crystal	functional	remark	mass density [g/cm³]
Si34.2Mg2.6O47.4N15.8 glass	ML-r2SCAN+rVV10	a learned potential made the glass	2.52